Machine-learning estimates, not calculations

Calculations on Fm-3m ZrN(100) on P63/mmc WS2(0001) with ML-estimated r2SCAN+rVV10 (remark: this method failed a lab check: work of separation) yield a work of separation W_sep of 0.95 J m-2. Calculations on Im-3m W(110) on I-42d AgAlTe2(110) with ML-estimated r2SCAN+rVV10 (remark: this method failed a lab check: work of separation) yield a work of separation W_sep of 2.01 J m-2. With ML-estimated r2SCAN+rVV10, we obtain for Pm-3m LaCd(100) on P-3m1 Sc2C(01-11) a work of separation W_sep of 1.57 J m-2. With ML-estimated r2SCAN+rVV10, we obtain for the CuPd(110)/ζ-Fe2N-type Mo₂C(110) interface (remark: this method has passed no lab check, and failed one on pairs that react) a work of separation W_sep of 3.76 J m-2.